Learned estimates of DFT results for possibly hypothetical materials (not calculations)

We ran ML-r2SCAN on VB<sub>2</sub>/AlGaN<sub>2</sub> (000-1) and found that its specific interface energy γ<sub>i</sub> is 1.48 J/m^2.

We ran ML-RPBE on the Ga<sub>2</sub>SnO<sub>4</sub> (11-20) surface (space group R-3) and found that its RPBE ΔE<sub>ads</sub>(*H) is 0.02 eV.

When the Sn<sub>8</sub>Sr<sub>3</sub>Cs<sub>14</sub>I<sub>30</sub> (110) surface (space group Pnc2) is calculated with ML-r²SCAN+rVV10, the IP is 4.20 eV.

When PdNa<sub>2</sub>F<sub>4</sub> (space group C2/m) is calculated with ML-HSE06, the estimated electronic band gap is 3.80 eV.

When Be<sub>5</sub>Au/c-BN (001) is calculated with ML-r²SCAN with HSE06 band edges (remark: this method failed a lab check), the electron injection barrier is 2.73 eV.

We ran ML-r2SCAN on Ti<sub>6</sub>Na<sub>2</sub>Rb<sub>4</sub>O<sub>15</sub> (space group P4/mmm) and found that its B<sub>0</sub> is 77 GPa.

We ran ML-r²SCAN+rVV10 on a-Se-P-Sb (15 at.% P and 3 at.% Sb, balance Se) (remark: a learned potential made the glass) and found that its mass density (ρ) is 4.06 g/cm3.

When PtCo<sub>2</sub>La<sub>6</sub> (space group P-31m) is calculated with ML-r²SCAN+rVV10, the B<sub>0</sub> is 29.0 GPa.

When a-Ta-Sr-O (cation ratio Ta:Sr = 54:46) is calculated with ML-r²SCAN+rVV10 (remark: a learned potential made the glass), the Young's modulus is 67 GPa.

We ran ML-r2SCAN on Cu<sub>4</sub>Zr<sub>2</sub>Sr<sub>2</sub>P<sub>5</sub> (space group Cm) and found that its B<sub>0</sub> is 91 GPa.

We ran ML-r²SCAN+rVV10 on amorphous Si46Zr31Te23 oxide (remark: a learned potential made the glass) and found that its Young's modulus is 66 GPa.

We ran ML-r2SCAN on the Sn<sub>3</sub>Y/a-ZrO<sub>2</sub> interface (remark: a learned potential made the glass; this method failed a lab check) and found that its effective work function of the metal on the dielectric is 3.76 eV.